Surrogate-model predictions

Formula, Symmetry, Case, Method, Remark, Transition level above valence band (-1/-3) [eV]
monoclinic ZrO2, P21/c, N on O's site next to Si on O's site, ML-DFT-HSE06, shallow levels aren't counted, 3.96